At the ML-r²SCAN level, Zn5CN2 [Pmc21] shows an ωp of 1.97 eV.

At the ML-r²SCAN level, MgCuAu4Al2 [#166] shows an ωp of 8.00 eV.

At the ML-r²SCAN level, MoMn2Pt9 [P4/mmm] shows an ωp of 3.73 eV.

According to ML-r²SCAN, SiAs4Se4 [#164] has an ωp of 0.83 eV.

At the ML-r²SCAN level, VB3 [#166] shows an ωp of 2.66 eV.

At the ML-r²SCAN level, Sc6IrIn5 [#71] shows an ωp of 2.53 eV.

According to ML-r²SCAN, YbPd3Mg [#221] has an ωp of 3.91 eV.

At the ML-r²SCAN level, Ba3LaSi4 [#25] shows a r2SCAN plasma frequency of 2.00 eV.

At the ML-r²SCAN level, LaMg3Ga [#11] shows an ωp of 2.85 eV.

According to ML-r²SCAN, La2Nb5Fe3Ge10 [#74] has an ωp of 1.62 eV.

According to ML-r²SCAN, YPd2Cu2Ag [#44] has an ωp of 4.31 eV.

According to ML-r²SCAN, Ca7Ta2NiSn6Pt5 [Pm] has an ωp of 2.20 eV.

According to ML-r²SCAN, HfTaGa8 [P4/nmm] has an ωp of 4.44 eV.

According to ML-r²SCAN, Mg14BeAl [P4/mmm] has an ωp of 6.48 eV.

At the ML-r²SCAN level, Ag5Au2 [#12] shows an ωp of 8.06 eV.

According to ML-r²SCAN, Zr3Ni6Zn2 [#229] has an ωp of 2.35 eV.

According to ML-r²SCAN, TaTlFe14Re3W3 [#166] has an ωp of 2.19 eV.

At the ML-r²SCAN level, Ca2Zn7In [#115] shows an ωp of 6.42 eV.

At the ML-r²SCAN level, Ti2NbCu [#123] shows an ωp of 4.47 eV.

At the ML-r²SCAN level, BiZnGa [#194] shows an ωp of 6.36 eV.

According to ML-r²SCAN, Sc4Ta9Al2N12 [P-3m1] has an ωp of 3.30 eV.

At the ML-r²SCAN level, Y2HfAu6 [Fm-3m] shows an ωp of 4.24 eV.

According to ML-r²SCAN, VCr4Au [#123] has an ωp of 2.92 eV.

According to ML-r2SCAN, from the Fermi surface, YZn3In2W21 [#225] has a mean plasma frequency of 3.25 eV.

At the ML-r²SCAN level, Ca2PdCu [Fm-3m] shows an ωp of 5.69 eV.

At the ML-r²SCAN level, Sr3TiAl8 [#160] shows an ωp of 3.50 eV.

According to ML-r²SCAN, NaMgSbSn [F-43m] has an ωp of 3.87 eV.

At the ML-r²SCAN level, Sc9HfAl2 [#123] shows an ωp of 1.93 eV.

At the ML-r²SCAN level, Sr4UNi8As7P3 [#115] shows an ωp of 2.89 eV.

At the ML-r²SCAN level, HfVB4 [#191] shows a r2SCAN plasma frequency of 5.48 eV.

At the ML-r2SCAN+rVV10 level, Na2Y2Hg3 [#139] shows an ωp of 3.62 eV.

According to ML-r²SCAN, Zn3Ni2Al7 [#12] has an ωp of 5.50 eV.